Estimates, from a fitted model

For each compound: ML-estimated fundamental gap [eV]; ML-estimated melting temperature [K]; ML-estimated formation enthalpy [eV/atom]; ML-estimated highest optical phonon frequency [cm⁻¹]
Rb1.2Cs0.8Se: 3.0, 940, -1.3, 105
CuGdO2: 3.6, 2073, -2.6, 668
Ag2Se0.92S0.08: 0.47, 1065, -0.12, 238
KGe2BiO6: 3.5, 1210, -1.8, 886
Ta0.9Sb0.1NO: 2.2, 1978, -2.0, 911
La0.3Al0.7N: 3.6, 2150, -1.6, 818
Na2Cs6IrO6: 1.0, 961, -1.4, 571
RbIn0.97Ga0.03S2 [C2/c, monoclinic]: 3.2, 1190, -1.1, 352
BeSiAg2Se4: 2.8, 1112, -0.49, 511
KLaZrTe4: 0.9, 1343, -1.4, 208
Dy2(CO3)3: 6.2, 1258, -2.5, 1638
SiKSe: 1.9, 1012, -0.8, 509
Ga2SiGeS6: 2.8, 1031, -0.76, 569
In1.87Ga0.13CuS3.5: 1.5, 1239, -0.66, 350
YbZnAsO: 1.3, 1738, -1.8, 428
Mg0.6Sr0.4ZrMo3O12: 3.4, 1368, -2.5, 1009
AsP0.3Si0.7Pd: 0.8, 1111, -0.41, 475
YFe2P3O12: 2.7, 1361, -2.6, 1193
Mg3Sc8S15: 2.9, 1847, -2.1, 377
Na5Sr2Al5Rh4O18: 2.5, 1656, -2.4, 722
RbAs0.15I2.85: 1.4, 621, -0.9, 194
Mn5Pb2O7 [C2]: 2.4, 1504, -1.7, 472
KY2Cu0.97Ag0.03S4: 2.1, 1543, -1.9, 322
BaMgSnSe4: 2.1, 1257, -1.3, 312